These calculated values have been blurred a little, so none is exact

1. 4H-silicon carbide, S_i migration, charge state 0: approximate r²SCAN migration energy barrier E_m parallel to the (0 0 1) plane 1.09 eV
2. zircon-type hafnium silicate, La_Hf-Ti_Hf pair: approximate HSE E(+2/+1) - E_VBM -0.21 eV
3. monoclinic ZrO2 (P21/c), C on O's site next to Hf on Zr's site: approximate HSE (remark: the host may rearrange around C_O(+4)) complex binding energy (positive if bound) for C_O⁺⁴ + Hf_Zr⁰ -> (C_O-Hf_Zr)⁺⁴ 0.44 eV
4. zincblende gallium arsenide (F-43m, #216), Sn_Ga-V_As pair: approximate HSE (remark: Sn_Ga–v_As can rearrange into a lower defect; v_As can rearrange into a lower defect) complex binding energy (positive if bound) for p-type limit, E_F = E_v 0.47 eV
5. alpha-quartz silica (P3_221, #154), Al_Si-Li_i pair: approximate HSE (remark: some electrons of Al_Si–Li_i(-2) may be the host's own) E(0/-2) - E_VBM 7.71 eV
6. wurtzite GaN (P63mc), Cd on Ga's site next to Mg on Ga's site: approximate HSE complex binding energy (positive if bound) for neutral pair from neutral constituents 0.34 eV
7. ordered crystalline IGZO, La_i migration, charge state +3: approximate HSE (remark: In r2SCAN another form that isn't compact lies up to 0.5 eV below the one that the barrier counts from) E_m along [0 1 0] 2.31 eV
8. MgO (Fm-3m), Sc on Mg's site: approximate HSE E(+1/0) - E_VBM 6.24 eV
9. alpha-tin monoxide, N_O-V_O pair: approximate HSE complex binding energy (positive if bound) for N_O⁻¹ + V_O⁺² -> (N_O-V_O)⁺¹ 0.75 eV
10. HfO2 (Pca21), S migration by the interstitial mechanism, polar orthorhombic, charge -2: approximate r²SCAN E_m along [0 0 1] 1.32 eV
11. silicon-I, N_Si-Te_Si pair: approximate HSE complex binding energy (positive if bound) for neutral pair from neutral constituents 2.51 eV
12. Al2O3 (R-3c), Si migration by the interstitial mechanism, corundum, charge 0: approximate r²SCAN migration energy barrier E_m parallel to the (0 0 1) plane 2.41 eV
13. fluorite-type calcium fluoride, aluminum–vacancy pair moving on the calcium sublattice, charge state -1: approximate r²SCAN 3D migration barrier 1.8 eV
14. ordered Hf0.5Zr0.5O2 (Pc, #7), Al_Zr-Ga_Hf pair, chemically ordered alloy: approximate HSE (remark: the host may rearrange around Al_Zr–Ga_Hf(0)) E_CBM - E(0/-2) 3.49 eV
15. α-quartz germanium dioxide (P3_121, #152), V_Ge-H_i pair: approximate HSE (remark: v_Ge–H_i(+1) can rearrange into a lower defect; v_Ge–H_i can rearrange into a lower defect) E(+1/0) - E_VBM 2.64 eV
16. A-type lanthanum oxide, Zr_La-O_i pair: approximate HSE complex binding energy (positive if bound) for Zr_La⁺¹ + O_i⁺¹ -> (Zr_La-O_i)⁺² 0.61 eV
17. beta-gallium oxide (C2/m, #12), F_O-N_O pair: approximate HSE complex binding energy (positive if bound) for F_O⁺¹ + N_O⁺¹ -> (F_O-N_O)⁺² -0.61 eV
18. zincblende cadmium telluride, In_Cd-In_Cd pair: approximate HSE complex binding energy (positive if bound) for n-type limit, E_F = E_c -0.4 eV
19. 2H-tungsten diselenide, Re_W-V_Se pair: approximate HSE (remark: the donor level of Re_W is probably too deep) complex binding energy (positive if bound) for Re_W⁰ + V_Se⁰ -> (Re_W-V_Se)⁰ 1.05 eV
20. ZrSiO4 (I41/amd), Mg migration by the interstitial mechanism, zircon-type, charge +2: approximate r²SCAN E_m along [0 0 1] 0.51 eV
21. garnet YAG, Pd_i migration, charge state 0: approximate r²SCAN 3D migration barrier 0.82 eV
22. ZB indium phosphide, Si_In-H_i pair: approximate HSE complex binding energy (positive if bound) for Si_In⁺¹ + H_i⁻¹ -> (Si_In-H_i)⁰ 1.02 eV
23. BN (F-43m), Si on B's site next to interstitial H: approximate HSE complex binding energy (positive if bound) for n-type limit, E_F = E_c 2.14 eV
24. bixbyite yttrium oxide, Ti_i migration, charge state +2, unpaired electrons: 2: approximate HSE 3D migration barrier 2.05 eV